Task: estimate the ML-r²SCAN result for the (01-12) surface of WTe7O24 [R-3] (from the bulk band edges).
Answer: ionization energy 9.12 eV

Task: estimate the ML-r²SCAN result for Ta3Sc2Hf15N17 [R-3m, no. 166].
Answer: formation energy -1.76 eV/atom